# Learned estimates of DFT results for known or invented materials

With ML-r²SCAN, we obtain for Sr2GaAu7 intermetallic (P-4m2) a plasma energy ħω_p of 4.63 eV.
Calculations on Sc8TePtSe3S3 (R3m) with ML-r2SCAN+rVV10 yield a plasma energy ħω_p of 2.19 eV.
With ML-r²SCAN, we obtain for La2Pt3GaAl4 intermetallic (P-4m2) a plasma energy ħω_p of 4.19 eV.
Calculations on PdCu2Ag (P4/mmm) with ML-r²SCAN yield a plasma energy ħω_p of 6.96 eV.
Calculations on Cu2Pd3Zn intermetallic (P63/mmc) with ML-r²SCAN yield a plasma energy ħω_p of 5.43 eV.
Calculations on ScRhSn intermetallic (Pnma) with ML-r²SCAN yield a plasma energy ħω_p of 3.20 eV.
With ML-r²SCAN, we obtain for Sc2Au2Tl intermetallic (P4/mbm) an intraband plasma energy at the r2SCAN level of 4.18 eV.
With ML-r²SCAN, we obtain for Y4RhCu3 (Pmm2) a plasma energy ħω_p of 3.51 eV.